Surrogate-model predictions

A defect pair of a Sb-on-C substitution and a F-on-C substitution in 4H-SiC was studied in ML-estimated HSE06, where its E_b (isolated defects minus complex) for F(C)× + Sb(C)• -> (F(C)–Sb(C))• equals 1.56 eV.

A defect pair of a vanadium interstitial defect and a vanadium interstitial defect in monoclinic HfO2 in P2_1/c was studied in surrogate HSE06 (remark: shallow levels aren't counted), where its transition level (4+/6+) above E_v equals 1.89 eV.